# Properties predicted by machine learning for real and hypothetical materials

With ML-B3LYP, we obtain for monoclinic Ag5Al2Li5S8 (#4) a static ε_r of 10.1.

Calculations on monoclinic Al2As3Ga (#9) with ML-r²SCANh yield a static ε_r of 10.6.

With ML-r²SCAN+U and PBEsol+U, we obtain for monoclinic Ba3MnMo2O9 (#5) a static ε_r of 32.8.

With ML-HSE06, we obtain for orthorhombic BCuSe2 (#33) a static ε_r of 8.5.

With ML-r²SCANh, we obtain for K3NpCoAu2O13 (I-4m2) a static ε_r of 8.3.

Calculations on cubic Al2CaO4 (#227) with ML-r2SCAN yield a static ε_r of 10.7.

Calculations on rhombohedral F3N (#161) with ML-r2SCAN yield a static ε_r of 3.76.

Calculations on Lu2O2Te (Pnma) with ML-r²SCAN, with HSE06's ε∞ yield a static ε_r of 19.0.

With ML-r²SCAN and r²SCAN+rVV10, we obtain for tetragonal AgAl2AuS4 (#82) a static ε_r of 9.5.

With ML-r²SCANh, we obtain for monoclinic O5SbV (#9) a static ε_r of 11.5.

With ML-r2SCAN, we obtain for rhombohedral As2Ga2O7Sr (#155) a static ε_r of 8.3.

Calculations on BiNb7O19 (P-6c2) with ML-r2SCAN yield a static ε_r of 72.

With ML-r²SCAN+U and HSE06, we obtain for HfSeCaO6 (P42nm) a static ε_r of 15.2.

Calculations on AgIn4AlTe8 (P-42m) with ML-r²SCAN and r²SCAN+rVV10 yield a static ε_r of 12.1.

With ML-r²SCAN and r²SCAN+rVV10, we obtain for monoclinic Al3AsO3 (#8) a static ε_r of 8.8.

With ML-r2SCAN, we obtain for tetragonal AsO5ThZn (#127) a static ε_r of 14.6.

Calculations on monoclinic LaMoO4 (#15) with ML-HSE06 yield a static ε_r of 24.2.

With ML-r²SCAN and r²SCAN+rVV10, we obtain for tetragonal CdSe (#139) a static ε_r of 25.8.

With ML-r2SCAN, we obtain for monoclinic Ca2FO4RbSi (#15) a static ε_r of 9.4.

Calculations on tetragonal Cu2HgSe4 (#88) with ML-r2SCAN yield a static ε_r of 23.0.

Calculations on AcCrO4 (I41/amd) with ML-r²SCAN+U and HSE06 yield a static ε_r of 12.0.

Calculations on cubic CuFe2O4 (#227) with ML-r²SCAN+U and HSE06 yield a static ε_r of 19.1.

Calculations on orthorhombic Ca2Fe2O5 (#62) with ML-r²SCAN+U and HSE06 yield a static ε_r of 16.5.

Calculations on cubic Cs2F6Mn (#225) with ML-r²SCAN+U and HSE06 yield a static ε_r of 4.91.

Calculations on triclinic CsCu3O2 (#2) with ML-r2SCAN yield a static ε_r of 7.5.

With ML-r²SCAN+U and HSE06, we obtain for rhombohedral FeGe2NbO6 (#146) a static ε_r of 24.0.

Calculations on monoclinic AgLa3O6 (#10) with ML-r²SCANh yield a static ε_r of 17.6.

Calculations on rhombohedral O6RuSr4 (#167) with ML-PBEsol+U yield a static ε_r of 16.6.

Calculations on orthorhombic O7SeSn2 (#31) with ML-r2SCAN yield a static ε_r of 10.6.

With ML-r²SCAN+U and HSE06, we obtain for monoclinic Co3Li4O16Sb2Sn3 (#5) a static ε_r of 10.2.

With ML-r2SCAN, we obtain for monoclinic La2N3Sc (#15) a static ε_r of 44.2.

Calculations on triclinic Al14O33Sn12 (#1) with ML-PBE0 yield a static ε_r of 9.5.